Rough figures, taken from calculations and perturbed at random

monoclinic HfO2, complex of Ti on the Hf site and Y replacing a Hf atom by approximate HSE06 => binding energy of the neutral pair 0.15 eV
m-ZrO2, Hf_Zr-Nb_Zr complex by approximate HSE06 => binding energy of the complex formed via Hf_Zr(0) + Nb_Zr(0) → Hf_Zr–Nb_Zr(0) 0.04 eV
wurtzite GaN [P63mc], phosphorus atom occupying a nitrogen site beside magnesium at a gallium site by approximate HSE06 (remark: Mg_Ga–P_N(+5) may not be converged; Mg_Ga–P_N can rearrange into a lower defect) => transition level above valence band (+5/0) 0.41 eV
4H-SiC [P6₃mc], B at the C position neighboring vanadium at the Si position by approximate HSE06 hybrid DFT (remark: at or just beyond a band edge in HSE06) => trap level Et − Ev (+1/0) -0.55 eV
c-Si, nearest-neighbour configuration of the O interstitial and Au substituting for Si by approximate HSE06 => reaction energy gain for Au_Si(0) + O_i(0) → Au_Si–O_i(0) 0.58 eV
β-Ga2O3, Ti_Ga-Zn_Ga complex by approximate HSE06 => binding energy of the complex formed via Ti_Ga(0) + Zn_Ga(-1) → Ti_Ga–Zn_Ga(-1) -0.31 eV
wurtzite AlN, nearest-neighbour configuration of substitutional O on the N site and the Si_Al substitutional defect by approximate HSE06 => +2/0 charge-state transition energy above the VBM 3.15 eV
θ-Al2O3, Al vacancy by approximate HSE06 => ε(-1/-2) − E_V 2.14 eV
zinc-blende GaAs, Be_Ga-Li_i pair by approximate HSE06 => charge-neutral pair binding energy 1.68 eV
bixbyite In2O3, In vacancy beside Sn at an In site by approximate HSE06 (remark: the host may rearrange around Sn_In–v_In(+1)) => binding energy of the +1 complex 0.26 eV
beta-Si3N4 [P63/m], O on the N site by approximate HSE06 (remark: the host may rearrange around O_N(-1)) => thermodynamic charge transition level (+1/-1) from the valence band 4.1 eV